Values estimated by a neural network for possibly hypothetical materials (not simulated directly)

According to ML-r²SCAN+rVV10, amorphous Sc2O3-SiO2-WO3 (molar ratio 49.3:32.8:17.9) (remark: a learned potential made the glass) has a Young's modulus of 100 GPa.

At the ML-r²SCAN+rVV10 level, amorphous Si0.54Sr0.27B0.19O0.78N0.57 (remark: a learned potential made the glass) shows a Young's modulus of 83 GPa.

According to ML-r²SCAN+rVV10, amorphous Al2O3-Bi2O3 (molar ratio 64:36) (remark: a learned potential made the glass) has a Young's modulus of 91 GPa.

According to ML-r²SCAN+rVV10, amorphous B64H20Si16 (1.849 g/cm3) (remark: a learned potential made the glass) has a Young's modulus of 120 GPa.

According to ML-r²SCAN+rVV10, amorphous Ge56Se26Te18 (remark: a learned potential made the glass) has a Young's modulus of 35 GPa.

According to ML-r²SCAN+rVV10, amorphous C17Ge48H27N8 (2.066 g/cm3) (remark: a learned potential made the glass) has a Young's modulus of 89 GPa.

According to ML-r²SCAN, amorphous Al69B31 (remark: a learned potential made the glass; the modulus is about 15% above a fully relaxed glass's) has a Young's modulus of 115 GPa.

According to ML-r²SCAN+rVV10, amorphous Hf0.61La0.39O0.72N0.72 (remark: a learned potential made the glass) has a Young's modulus of 112 GPa.

According to ML-r²SCAN+rVV10, amorphous P2O5-SiO2 (molar ratio 78.6:21.4) (remark: a learned potential made the glass) has a Young's modulus of 55 GPa.

According to ML-r²SCAN+rVV10, amorphous Si64Ca19B17 oxynitride with 29% N (remark: a learned potential made the glass) has a Young's modulus of 89 GPa.

According to ML-r²SCAN+rVV10, amorphous TiO2-Al2O3-SrO (molar ratio 72.9:17.6:9.4) (remark: a learned potential made the glass) has a Young's modulus of 123 GPa.

According to ML-r²SCAN+rVV10, amorphous Se66Pb24S6Te4 (remark: a learned potential made the glass) has a Young's modulus of 19 GPa.

At the ML-r²SCAN level, amorphous Co60B32Cr8 (remark: a learned potential made the glass; the modulus is about 15% above a fully relaxed glass's) shows a Young's modulus of 209 GPa.

According to ML-r²SCAN+rVV10, amorphous Na48Hf39Al13 oxynitride with 50% N (remark: a learned potential made the glass) has a Young's modulus of 90 GPa.

At the ML-r²SCAN level, amorphous Fe74P17Si9 (remark: a learned potential made the glass; the modulus is about 15% above a fully relaxed glass's) shows a Young's modulus of 154 GPa.

According to ML-r²SCAN+rVV10, amorphous Ge17In24S59 (remark: a learned potential made the glass) has a Young's modulus of 35 GPa.